These calculated values have been blurred a little, so none is exact

| Compound | Symmetry | System | Theory | Remark | Result |
|---|---|---|---|---|---|
| monoclinic HfO2 | - | F on O's site next to La on Hf's site | approximate HSE06 | - | fixed-charge binding energy for F_O(+1) + La_Hf(-1) → F_O–La_Hf(0) 0.34 eV |
| silicon | - | Se_Si substitution | approximate HSE06 | - | ε(+2/+1) referenced to the valence band edge 0.99 eV |
| Ge | Fd-3m | P migration by the vacancy mechanism, diamond-cubic, on Ge's site, paired with a vacancy of Ge, charge -2, unpaired electrons: 1 | approximate r2SCAN | At the lowest form or the saddle a carrier is only weakly bound, and spreads over much of the supercell | activation energy for migration (in all three dimensions) 0.88 eV |
| α-Al2O3 | R-3c | carbon substituting for oxygen paired with titanium replacing an aluminum atom | approximate HSE06 | - | ε(-1/-2) − E_V 6.75 eV |
| monoclinic ZrO2 | P21/c | 1NN complex of Ca occupying one Zr site with the Ca_Zr substitutional defect | approximate HSE06 | the host may rearrange around Ca_Zr–Ca_Zr(-1); the host may rearrange around Ca_Zr(0) | energy released by the reaction Ca_Zr(-1) + Ca_Zr(0) → Ca_Zr–Ca_Zr(-1) 0.76 eV |
| α-quartz SiO2 | P3221 | F_i-F_i pair | approximate HSE06 | the host may rearrange around F_i–F_i(0); F_i can rearrange into a lower defect | binding energy (positive if they attract) (between neutral defects) 1.98 eV |
| argutite (GeO2) | - | 1NN complex of a vacancy left by a missing O atom with As substituting for Ge | approximate HSE06 | - | transition level above valence band (+1/-1) 4.28 eV |
| wurtzite AlN | - | 1NN complex of a single Si atom replacing Al with C at a site normally held by N | approximate HSE06 | - | +1/0 level relative to the VBM 0.7 eV |
| 4H-SiC | - | Ga on Si's site next to Ge on Si's site | approximate HSE06 | - | 0/-1 ionization level above the VBM 0.27 eV |
| zinc-blende BAs | - | Si on the As site beside C at an As site | approximate HSE06 | - | neutral binding energy -0.59 eV |
| cubic Sc2O3 | - | complex of Si at a Sc site and the Sc vacancy | approximate HSE06 | the host may rearrange around Si_Sc–v_Sc(+2); the host may rearrange around Si_Sc–v_Sc(+1) | thermodynamic +2/+1 level above the valence band 0.14 eV |
| GaN | P63mc | vacancy-mediated In diffusion, wurtzite, on Ga's site, paired with a vacancy of Ga, charge -3 | approximate r2SCAN | - | migration barrier (within the (0 0 1) plane) 2.08 eV |
| HfZrO4 | Pc | Si_Hf-W_Hf complex, an ordered alloy | approximate HSE06 | - | E(+1/0) − E_VBM 3.37 eV |
| cubic diamond (C) | - | B at a site normally held by C and B on the C sublattice on neighbouring sites | approximate HSE06 | - | transition level above valence band (0/-1) 1.66 eV |
| ZnO | P63mc | Ag migration by the interstitial mechanism, wurtzite, charge +1 | approximate HSE06 | - | migration barrier (within the (0 0 1) plane) 0.25 eV |
| zircon-type HfSiO4 | - | one N atom in place of a host O atom and one H atom in an interstitial position on neighbouring sites | approximate HSE06 | N_O–H_i(+6) may not be converged; the host may rearrange around N_O–H_i(+6); N_O(+5) may not be converged; the host may rearrange around N_O(+5) | binding energy (positive if they attract) (Fermi level at the valence band's top) -0.82 eV |